These notes report only estimates from a machine-learned model of what the named methods would give, not calculations or measurements. Some random noise has been added.

Q: What is the ML-HSE06 hybrid DFT total vacancy-dopant binding energy for a single AlB2V defect in diamond-cubic Ge (remark: all defects neutral)? A: 0.72 eV.
The work of separation (relaxed separated slabs minus the joined interface, per unit area, with the impurity on its preferred side) for Fe(110) in contact with caesium chloride-structured RuSi(110) across an interface containing an amount of hydrogen equivalent to 0.58 ML (remark: not checked against measurements), according to ML-r2SCAN meta-GGA, is about 3.3 J m⁻².
For a vacancy with one N and two Te on neighbouring lattice sites in germanium (remark: all defects neutral), the total binding energy expected from ML-HSE06 hybrid DFT is about 6.8 eV.
For reference, the ML-HSE06 hybrid DFT E$_{bind}$ (neutral defects, positive means attraction) for Au on Ge's site next to interstitial Fe in zinc-blende SiGe (F-43m, an ordered alloy) is about 1.2 eV.
